- Ga3RuLa (space group I4mm): ML-DFT (r2SCAN) estimated E_gap with SO coupling 0.00 eV
- Hg12Cu3Cd2Rb15I2 (space group I4/mmm): ML-r2SCAN+rVV10 volume 37.6 Å³/atom
- Ni2GeSc (space group P4/mmm): ML-DFT (r2SCAN) solar-weighted absorptance of an optically thick sample 44.5 %
- Cu4GaZn3LaCa (space group Cmmm): ML-DFT (r2SCAN) ε2 at 2 eV excluding the intraband (Drude) term 11.3
- Al7Sc5 (space group C2/m): ML-DFT (r2SCAN) smallest eigenvalue of the unscreened plasma frequency tensor 2.50 eV
- AgLaBaSi3 (space group Fmmm): ML-DFT (r2SCAN) real part of the dielectric constant at a wavelength of 633 nm 8.6
- Sr4Sb2Te3As3Ir8 (space group P-4m2): ML-DFT (r2SCAN) intensity reflection coefficient at 450 nm 39.8 %
- MnSi3Ge2P6O24 (space group P1): ML-r2SCAN+U ΔEf with SOC -2.47 eV/atom
- Sc2SnS5 (space group C2/m), at 300 K: ML-DFT (r2SCAN) cutoff frequency for 50% of the phonon heat transport 45.2 cm⁻¹
- Fe4VSi (space group C2/m): ML-DFT (r2SCAN) ρλ 13.8 ×10⁻¹⁶ Ω m²
- ScSbO4 (space group P21/c): ML-DFT (r2SCAN) averaged LO-phonon energy ELO 79.8 meV
- Ge8H12I2 (space group C2/c): ML-r2SCAN+rVV10 shifted to the HSE06 gap estimated energy difference ΔE (absorption onset minus band gap) 0.173 eV
- Al2Te2Se (space group C2221), at 300 K: ML-r2SCAN+rVV10 median lifetime of heat-carrying phonons 35.1 ps
- AlIr2Sr (space group R-3m): ML-DFT (r2SCAN) modulus of elasticity in tension 126 GPa
- MoO8As2 (space group C2/m): ML-r2SCAN+rVV10 universal anisotropic index 2.45
- K8HfSb4 (space group Fd-3m): ML-r2SCAN+rVV10 gravimetric heat capacity at constant volume (298 K) 0.323 kJ/(kg K)
- Cu5Ir6Ge (space group Cmmm): ML-DFT (r2SCAN) volume-normalised absorption cross-section of a small spherical particle in water over 700–1350 nm 3.74 μm²/μm³
- ScTe2Zn2Ga2 (space group Amm2): ML-DFT (r2SCAN) real part of the dielectric constant at a wavelength of 633 nm 5.6
- Sc2SiAs (space group P6322): ML-DFT (r2SCAN) cohesive energy 4.99 eV/atom
- tetragonal Pd4S(001) covered by tetragonal HfO2(101): ML-r2SCAN+rVV10 minimum interfacial distance 2.12 Å
- Bi5Ac3O12 (space group I-43m): ML-hybrid DFT (HSE06) estimated E_gap with SO coupling 3.85 eV
- RbErCdTe3 (space group Cmcm), Rb vacancy: ML-r2SCAN+rVV10 with HSE06 band edges (remark: further charges may be stable; 4f levels left out) (0/−) CTL below the CBM 2.11 eV
- TaTiC (space group C2/m): ML-DFT (r2SCAN) reflectance at the dip minimum 42.7 %
- CrV5F24 (space group P2): ML-r2SCAN+rVV10 Js 0.094 T